Machine-learning estimates, not calculations

alpha-quartz SiO2 (P3221), B on Si's site next to Hf on Si's site by ML-estimated HSE06 (remark: shallow levels aren't counted) => transition level ε(0/+1) measured from the VBM 0.33 eV
sapphire (alumina), complex of a Na substitutional on Al and a Co interstitial defect by surrogate HSE06 (remark: shallow levels aren't counted) => acceptor ionization energy (-1/0) 4.33 eV
rutile germanium dioxide (P42/mnm, no. 136), complex of a Sc substitutional on Ge and a W substitutional on Ge by ML-HSE06 (remark: shallow levels aren't counted) => transition level ε(0/+1) measured from the VBM 3.09 eV
m-zirconia, complex of a Mo substitutional on Zr and a Sr substitutional on Zr by estimated HSE06 (remark: shallow levels aren't counted) => acceptor ionization energy (-1/0) 3.17 eV